interface between niobium digermanide and aluminum antimonide (110) by ML-r2SCAN meta-GGA -> specific interfacial energy 1.16 J/m^2
interface between VPt3 and β-Ga2O3(010) by ML-r2SCAN meta-GGA -> specific interfacial energy 1.50 J/m^2
As4 Ca2 Ir3 (No. 69) by ML-r2SCAN meta-GGA -> Drude plasma energy ħΩ_p 2.53 eV
Ta-doped SiO2 glass (14 cation % Ta) by an ML model of a learned potential -> density (d) 2.88 g cm⁻³
Sb4SnTe8 (R-3m) by ML-r2SCAN meta-GGA -> shear modulus of elasticity 12.7 GPa
bilayer ZrS2I2 by ML-r2SCAN+rVV10 (remark: this method failed a lab check) -> work of adhesion (Wad) 0.218 J/m^2
Pd3Zn10 (I-42m), (103) surface by ML-DFT (PBEsol) -> electron work function 4.40 eV
Y/B-doped SiO2 glass (17 cation % Y and 6 cation % B) by ML-r2SCAN meta-GGA (remark: a learned potential made the glass) -> ε(0) 5.64
bilayer FeSc2S4 by ML-r2SCAN+rVV10 (remark: this method failed a lab check) -> work of adhesion (Wad) 0.316 J/m^2
In0.5Ga0.5As0.5625P0.4375/In0.625Al0.375P on GaAs(001) by ML-HSE06+SOC (remark: this method failed a lab check) -> VBM of the first layer relative to the second layer 0.54 eV
amorphous Mo67Hf18Y15 oxide by ML-r2SCAN meta-GGA (remark: a learned potential made the glass) -> ε(0) 13.3
Ag1 Fe2 S3 (No. 64), diffusion of interstitial S, ion charge: 2, path: the easiest by ML-r2SCAN+rVV10 on a learned potential's paths -> diffusion barrier 0.59 eV
C2S (Ca2SiO4) (No. 62), diffusion of interstitial Ca, ion charge: 2, path: the easiest by ML-HSE06 on a learned potential's paths -> diffusion barrier 0.72 eV
interface between copper disulfide and diamond(110) by ML-r2SCAN with HSE06 band edges (remark: this method failed a lab check) -> electron barrier height 3.46 eV
Cl2 F4 K2 Na1 Y1 (No. 5) by ML-r2SCAN+rVV10 -> hole eff. mass 7.1 mₑ
Cs2SrCeO4 (P2/m) by ML-r2SCAN meta-GGA -> effective mass of electrons 16.7 mₑ
Al1 Cd1 Sb1 Te1 (No. 160), Mg_Al defect by ML-DD-RSH-CAM (remark: further charges may be stable) -> trap level Et − Ev (0/-) 0.03 eV
In0.9375Al0.0625As0.125P0.875–InAs0.375P0.625 heterointerface on AlAs(001) by ML-HSE06+SOC (remark: this method failed a lab check) -> CBM of the second layer relative to the first layer -0.20 eV
aluminum(111) [Fm-3m]/Hf2N2S(01-11) [P-3m1] by ML-r2SCAN+rVV10 with HSE06 band edges (remark: this method failed a lab check) -> electron barrier height 0.20 eV
Pm-3m HfRu(111) on P63/mmc WS2(0001) by ML-r2SCAN+rVV10 with HSE06 band edges (remark: this method failed a lab check) -> electron barrier height 0.57 eV
InAs0.4375P0.5625–In0.375Al0.625As heterointerface on GaAs0.25Sb0.75(001) by ML-HSE06+SOC (remark: this method failed a lab check) -> CBM of the second layer relative to the first layer 0.55 eV
gallium-silicon-tellurium-selenium glass (14 at.% Ga, 32 at.% Si, 9 at.% Te and 45 at.% Se) by ML-r2SCAN+D3 (remark: a learned potential made the glass) -> ΔE_form -0.32 eV/atom
Ag2 Ge1 Ra1 S4 (No. 23), (0 1 1) face by ML-r2SCAN meta-GGA -> ionisation energy 4.03 eV
CaMg(TeO3)2 (Amm2), Te and Ca on each other's sites, charge: 0 by ML-r2SCAN meta-GGA -> antisite pair formation energy (nearby sites) 2.19 eV
Si0.15625Ge0.71875Sn0.125/In0.25Ga0.75As0.375P0.625 on Si(001) by ML-HSE06+SOC (remark: this method failed a lab check) -> VBM of the first layer relative to the second layer 0.95 eV
In0.375Ga0.625As–Cd0.0625Mg0.9375S0.4375Se0.5625 heterointerface on In0.875Al0.125As(001) by ML-HSE06+SOC (remark: this method failed a lab check) -> VBM of the first layer relative to the second layer 1.85 eV
Be3 Ge1 P2 (No. 225) by ML-HSE06 hybrid DFT -> estimated bandgap 0.00 eV
arsenic(01-12)/1L tin selenide by ML-r2SCAN+rVV10 with HSE06 band edges (remark: this method failed a lab check) -> electron barrier height 1.02 eV
SrPdAs (P-6m2) by ML-r2SCAN meta-GGA -> enthalpy of formation -1.08 eV/atom
NaNpBiI2 (R3m), temperature: 300 by ML-r2SCAN+rVV10 -> isotopically pure average lattice thermal conductivity at room temperature (r2SCAN, BTE) 1.22 W/(m K)
Al3 In4 N9 Y2 (No. 9) by ML-r2SCAN meta-GGA -> optical dielectric constant 5.90
Lu3V on amorphous HfO2 by ML-r2SCAN meta-GGA (remark: a learned potential made the glass; this method failed a lab check) -> effective gate work function φm,eff 3.32 eV